Estimates, from a fitted model

Each compound, then its ML-estimated bandgap [eV]
Bi₂Te₂.₉₈S₀.₀₂, 0.17
Cd₀.₉₄Nd₀.₀₆O, 2.7
HAs4S6Br, 2.2
Nb₂CdO₆, 3.7
La₀.₆₃Ce₀.₃₇SeCl, 1.9
CdSn₀.₀₅Ge₀.₉₅As₂ (I4̄2d), 0.58
ZnInGaSe4, 2.2
K3NdSe2O9, 4.8
Sr₂YScO₅, 5.3
Ag₂CuO₂, 1.0
Ca₂NiOs₀.₉₇Ta₀.₀₃O₆, 0.35
Sn₀.₂Ge₀.₈Se, 1.0
Rb4Ge0.5Hf0.5P4Se12, 2.0
Rb2OsCl5.6Br0.4, 1.7
SnAs₂H₅CBr₃, 2.3
Cu₂.₀₅Mn₀.₉₈Sn₀.₉₉Se₃.₉₂S₀.₀₈, 1.2
Rb₂Na₂Hg₃Se₈, 1.8
Ag₂Sn₃Sb₄Te₉Se, 0.41
Cs3PrTa2Se11, 1.6
EuGa₂GeSe₆, 2.1
Hg₀.₇₅Mg₀.₂₅Zn₃Se₄ (P4̄3m), 1.8
In₂Ga₃N₄.₇O₀.₃, 2.1
RbLi₈(B₇O₁₂)₃, 6.9
Ca₀.₉₇Ba₀.₀₃Se, 4.1